# Neural-network predictions for materials that may not exist

* two-layer ZrCl2 slab: ML-r2SCAN+rVV10 (remark: this method failed a lab check) interfacial work of separation 0.251 J/m²
* K2Zn2CoGe3Te8O3 in Cc, temperature: 300: ML-DFT (r2SCAN) direction-averaged phonon thermal conductivity of the isotopically pure crystal at room temperature from the Boltzmann transport equation with r2SCAN 0.47 W/m·K
* Mg2MoO4 in P-1: ML-r2SCAN+U bulk modulus 155 GPa
* rhombohedral Sr-Ru-Sn compound Sr2Ru3Sn in R-3m: ML-DFT (r2SCAN) ΔHf 0.00 eV atom⁻¹
* As35Se49Si16 glass: ML-r2SCAN+D3 (remark: a learned potential made the glass) per-atom formation energy -0.15 eV atom⁻¹
* 1L-WSe2/NiSi2(110): ML-r2SCAN+rVV10 with HSE06 band edges (remark: this method failed a lab check) barrier height ΦBn 1.22 eV
* monoclinic Zn7SnGe4O20 in P21/m: ML-DFT (r2SCAN) (remark: without LO-TO splitting) highest phonon wavenumber at q = 0 (without LO–TO splitting) 967 cm^-1
* In0.8125Ga0.1875As/Al0.0625Ga0.9375As0.5Sb0.5 on GaAs(001): ML-HSE06 + SOC (remark: this method failed a lab check) ΔEv (first layer relative to the second layer) -0.32 eV
* Ca2GeTe4 in Pnma: ML-hybrid DFT (HSE06) estimated E_gap 1.58 eV
* Ga21Ge8Se71 glass: ML-hybrid DFT (HSE06) (remark: a learned potential made the glass) estimated band gap Eg excluding band-tail states 2.03 eV
* tetragonal PbCuOSe in I4/mmm: ML-hybrid DFT (HSE06) estimated E_gap 0.00 eV
* LaN4Zn8 in I4/mmm: ML-DFT (r2SCAN) ΔHf -0.27 eV atom⁻¹
* triclinic CrAgSnTeS3 in P-1, at 300 K: ML-DFT (r2SCAN) lattice thermal conductivity κ_pure of isotopically pure material 1.90 W/m·K
* (111) orthorhombic CdC10N2H8Br2 surface in Cmmm: ML-r2SCAN+rVV10 γ_surf 0.18 J/m²
* Co3(BO3)2 kotoite, Co and B on each other's sites, charge: 0: ML-DFT (r2SCAN) energy cost of swapping two nearby atoms 2.85 eV
* Lu5Si3 on Si(110), with segregated Sr: ML-DFT (r2SCAN) areal energy density of the interface 0.59 J/m²